However they are worded, all statements below give machine-learned estimates of the named method's results, not calculations or measurements. Some random noise has been added.

Checked the ML-predicted DFT-HSE06 binding energy (positive if they attract) (between neutral defects) for a complex of nickel incorporated on the aluminum sublattice and an oxygen interstitial defect (Ni_Al–O_i) in wurtzite aluminum nitride (P63mc, hexagonal) and got 1.9 eV.
ML-predicted DFT-HSE06 puts the complex binding energy (energy released on pairing) for neutral pair from neutral constituents for P on Ge's site next to interstitial Co in zinc-blende SiGe (F-43m, an ordered alloy) at 1.1 eV.
For a Zr–O defect pair (Zrᵢ–Oᵢ) in zinc-blende Si₀.₅Ge₀.₅ (#216, chemically ordered alloy), the E_b for neutral defects (isolated defects minus complex) at the ML-predicted DFT-HSE06 level of theory is about 0.8 eV.
For substitutional Sn on the Si site at the Si(001) face beneath a layer of V$_3$Ge (relaxed from COD 1538974) (remark: an idealized interface), ML-predicted DFT-r2SCAN gives the segregation energy per dopant atom as about -0.1 eV.
Using ML-predicted DFT-r2SCAN, we find that the segregation energy per atom (most stable interface position minus a position inside the semiconductor) for Zn on a host lattice site in the interfacial region of WSi$_2$/Si(001) (remark: an idealized interface) is -1.7 eV.
Here the binding energy (positive if they attract) (between neutral defects) for Nb on Ge's site next to interstitial H in zinc-blende SiGe (F-43m, an ordered alloy) is given by ML-predicted DFT-HSE06 as 1.53 eV.
As for Pt(001) on RuO$_2$(100) (rutile type) with 2/3 ML of H trapped beneath the film (remark: this method has passed no lab check, and failed one on pairs that react), the interfacial work of separation with ML-predicted r2SCAN+rVV10 comes out at 1.2 J m⁻².
Within the ML-predicted DFT-r2SCAN approximation, the segregation energy (negative when the best interface site is more stable than a site inside the semiconductor) for Ir$_2$Si on Ge(111) with C at a site normally held by Ge at the interface (remark: an idealized interface) takes the value -0.3 eV.
